crystal & symmetry & system & theory & remark & result \\
\hline
Bi₂CrMoO₆ (bismuth chromium molybdenum oxide) & R3 & (0001)-oriented surface & ML-DFT-r2SCAN & - & surface energy 0.81 J/m2 \\
Nb2CuGe2 & I-42d & (110) surface & ML-DFT-r2SCAN & - & work function 4.55 eV \\
Cd$_{4}$HgS$_{5}$ & #3 & - & ML-HSE06+D3 & - & estimated band gap 1.82 eV \\
Ba$_{4}$O$_{9}$P$_{2}$ & #15 & - & ML-DFT-r2SCAN & - & shear modulus 27.6 GPa \\
Zn2Pt2PbO7 & Pm-3 & - & ML-DFT-r2SCAN & - & energy of formation -1.00 eV/atom \\
MnAg4Ge2Se2S5 & Cmc21 & - & ML-r2SCAN and r2SCAN+rVV10 & - & electronic permittivity 7.20 \\
interface of In$_{0.0625}$Al$_{0.3125}$Ga$_{0.625}$Sb with InAs$_{1-x}$P$_{x}$ (x = 0.1875), (001) orientation, at the in-plane lattice constant of GaSb & - & - & ML-HSE06+SOC & this method failed a lab check & hole barrier from the first layer into the second 0.52 eV \\
Sb$_{34}$Ge$_{5}$As$_{44}$Se$_{17}$ glass & - & - & ML-DFT-r2SCAN & a learned potential made the glass & static dielectric constant 28.2 \\
MnB$_{2}$ & #166 & - & ML-DFT-PBEsol & - & phonon-limited resistivity at 300 K 22.9 μΩ cm \\
BaBe2(AsO4)2 & P-3m1 & (10-12) surface, from the bulk band edges & ML-DFT-r2SCAN & - & ionization energy 8.06 eV \\
Sr$_{4}$OBr$_{6}$ & #186 & - & ML-DFT-HSE06 & - & estimated band gap 5.60 eV \\
Sn$_{2}$AlCaBa$_{2}$ & #72 & - & ML-DFT-r2SCAN & - & bulk modulus 29.2 GPa \\
interface of Ca$_{x}$Pb$_{1-x}$TiO$_{3}$ (x = 0.5) with KTa$_{x}$Nb$_{1-x}$O$_{3}$ (x = 0.75), (001) orientation, at the in-plane lattice constant of SrTiO$_{3}$ & - & - & an ML model of a dielectric-dependent hybrid+SOC & this method failed a lab check & electron barrier from the first layer into the second -0.25 eV \\
IrSbP & #14 & H interstitial (H$_{\mathrm{i}}$), under the most favorable growth conditions for the defect & ML-r2SCAN with HSE06 band edges & further charges may be stable & formation energy with Fermi level in mid gap 1.78 eV \\
amorphous Si55Sr33La12 oxide & - & - & ML-DFT-r2SCAN & a learned potential made the glass & static dielectric constant 9.7 \\
Zn$_{2}$Ba$_{3}$O$_{5}$ & #5 & Ba vacancy (v$_{\mathrm{Ba}}$) diffusion, ion charge: 3, path: the easiest & ML-HSE06 on a learned potential's paths & - & migration barrier 1.13 eV \\
Ta$_{2}$Pd$_{5}$Ce & #139 & (3 0 1) facet & ML-RPBE & - & adsorption energy of H by RPBE -0.57 eV \\
TcH$_{3}$C$_{2}$O$_{2}$I$_{2}$ & #2 & - & ML-r2SCAN+rVV10 & - & hole mass 3.3 m_e \\
Ca$_{2}$ZnN$_{2}$(110) on monoclinic BiVO$_{4}$(11$\bar{1}$), coincidence cell 2 & - & - & ML-r2SCAN+rVV10 & this method failed a lab check & work of separation 1.09 J/m² \\
Al$_{3}$InS$_{4}$ & #194 & - & ML-r2SCAN+rVV10 & - & hole mass 0.84 m_e \\
amorphous Al73La27 oxide & - & - & ML-r2SCAN+rVV10 & a learned potential made the glass & Young's modulus 112 GPa \\
V(110) on top of VB(111) & - & - & ML-r2SCAN+rVV10 & this method failed a lab check & work of separation 5.63 J/m² \\
Rh$_{2}$La$_{2}$Ge & #15 & (3 1 $\bar{1}$) facet & ML-DFT (LDA) & - & work function 3.34 eV \\
CuZrHfSc & #99 & - & ML-DFT-r2SCAN & - & plasma frequency 3.34 eV \\
Ga$_{3}$Mg$_{2}$Rh & #191 & (10$\bar{1}$0) facet & ML-RPBE & - & adsorption energy of OH by RPBE -1.08 eV \\
KSrSnTaO6 & F-43m & (110) surface & ML-DFT-r2SCAN & - & surface energy 1.47 J/m2 \\
Mo(110) on top of Nb-ended NbB$_{2}$(0001) & - & - & ML-r2SCAN+rVV10 & this method failed a lab check & work of separation 5.63 J/m² \\
Si(111) with a V$_{3}$Pd overlayer & - & - & ML-r2SCAN with HSE06 band edges & this method failed a lab check & electron barrier 0.43 eV \\
Ge$_{2}$VO$_{6}$ & #15 & - & ML-r2SCAN+U & without LO-TO splitting & top optical phonon 948 cm-1 \\
HgZn$_{2}$Se$_{3}$ & #9 & Se on the Hg site (Se$_{\mathrm{Hg}}$) & ML-r2SCAN+rVV10 with HSE06 band edges & further charges may be stable & transition level above valence band (+1/0) 0.37 eV \\
Ga$_{2}$GeSe & #122 & Ga-site Co (Co$_{\mathrm{Ga}}$) & ML-DD-RSH-CAM & further charges may be stable & transition level above valence band (0/-1) 0.47 eV \\
CoTiSe & #129 & (2 1 4) facet & ML-DFT-r2SCAN & - & adsorption energy of H by r2SCAN -0.57 eV \\